Machine-learning estimates, not calculations

| compound | symmetry | system | theory | result |
|---|---|---|---|---|
| rhombohedral LaAlO3 | R-3c | B in place of one La atom next to Sr on the Al site | estimated HSE06 | binding energy of the pair in charge state -3 0.67 eV |
| Ge | - | lithium interstitial paired with the vanadium interstitial | surrogate HSE06 hybrid DFT | binding energy (positive if they attract) (between neutral defects) 0.51 eV |